Estimates for ideal, clean interfaces

Task: estimate the surrogate r2SCAN+rVV10 result for P6/mmm HfB2(0001) on R-3m As(0001).
Answer: work of separation per unit area 2.64 J/m2

Task: estimate the surrogate r2SCAN+rVV10 result for a film of SrGa4 (103) on titanium silicon carbide (0001).
Answer: work of separation per unit area 3.09 J/m2

Task: estimate the surrogate r2SCAN+rVV10 result for a film of dirhodium phosphide (100) on tantalum disilicide (10-10).
Answer: work of separation per unit area 5.15 J/m2

Q: What does surrogate r2SCAN+rVV10 give for a film of HfRu (110) on RbLaO2 (10-14) (remark: this method failed a lab check: work of separation)?
A: The work of separation per unit area is 0.98 J/m2.

Task: estimate the surrogate r2SCAN+rVV10 result for a film of ruthenium dioxide (110) on barium sulfide (100) (remark: this method failed a lab check: work of separation).
Answer: work of separation per unit area 0.96 J/m2

Task: estimate the surrogate r2SCAN+rVV10 result for the lithium (110)/barium fluoride (110) interface (remark: this method failed a lab check: a work of adhesion's change between two substrates).
Answer: interface separation energy 0.62 J/m2

Task: estimate the surrogate r2SCAN+rVV10 result for a film of hafnium (10-10) on Nb6C5 (11-1).
Answer: work of separation per unit area 5.61 J/m2

Q: What does surrogate r2SCAN+rVV10 give for P4/mmm FeNi(001) on P42/mnm IrO2(110)?
A: The work of separation per unit area is 4.29 J/m2.

Q: What does surrogate r2SCAN+rVV10 give for a film of titanium aluminide (001) on Cs2PtC2 (11-20) (remark: this method failed a lab check: work of separation)?
A: The work of separation per unit area is 1.48 J/m2.

Task: estimate the surrogate r2SCAN+rVV10 result for a film of tantalum nitride (10-11) [P-6m2] on copper dialuminide (110).
Answer: work of separation per unit area 3.31 J/m2

Q: What does surrogate r2SCAN+rVV10 give for a film of tungsten carbide (10-10) on Sr3BiN (110) (remark: this method failed a lab check: work of separation)?
A: The work of separation per unit area is 1.37 J/m2.

Task: estimate the surrogate r2SCAN+rVV10 result for a film of cobalt aluminide (110) on titanium monoxide (201).
Answer: work of separation per unit area 2.74 J/m2

Q: What does surrogate r2SCAN+rVV10 give for a film of ditantalum nitride (11-2-1) on AlO2H (100) (remark: this method failed a lab check: work of separation)?
A: The work of separation per unit area is 1.19 J/m2.

Q: What does surrogate r2SCAN+rVV10 give for a film of magnesium sulfide (100) on t-ZrO2 (100)?
A: The work of separation per unit area is 0.85 J/m2.

Q: What does surrogate r2SCAN+rVV10 give for a film of Nb2Se3 (10-1) on Sm2O2Te (103) (remark: this method failed a lab check: work of separation)?
A: The work of separation per unit area is 0.66 J/m2.

Q: What does surrogate r2SCAN+rVV10 give for a film of dititanium nitride (110) on lutetium (10-11)?
A: The work of separation per unit area is 3.45 J/m2.

Q: What does surrogate r2SCAN+rVV10 give for a film of gold (100) on rhodium(III) sulfide (001) (remark: this method failed a lab check: work of separation)?
A: The work of separation per unit area is 1.79 J/m2.

Task: estimate the surrogate r2SCAN+rVV10 result for a film of nickel disilicide (110) on PtAl (110).
Answer: work of separation per unit area 3.12 J/m2

Q: What does surrogate r2SCAN+rVV10 give for a film of titanium trisulfide (10-1) on silicon (110)?
A: The work of separation per unit area is 1.64 J/m2.

Task: estimate the surrogate r2SCAN+rVV10 result for a film of lanthanum dihydride (110) on magnesium antimonide (0001) (remark: this method failed a lab check: work of separation).
Answer: work of separation per unit area 1.29 J/m2

Task: estimate the surrogate r2SCAN+rVV10 result for a film of Y3TaO7 (110) on neodymium oxide (0001).
Answer: work of separation per unit area 2.2 J/m2

Q: What does surrogate r2SCAN+rVV10 give for a film of tantalum diboride (10-11) on sodium oxide (110) (remark: this method failed a lab check: work of separation)?
A: The work of separation per unit area is 1.18 J/m2.

Q: What does surrogate r2SCAN+rVV10 give for a film of erbium antimonide (100) on Pd2B (010)?
A: The work of separation per unit area is 1.89 J/m2.

Q: What does surrogate r2SCAN+rVV10 give for a film of Ba3SnO (100) on zirconium germanate (001) (remark: this method failed a lab check: work of separation)?
A: The work of separation per unit area is 1.59 J/m2.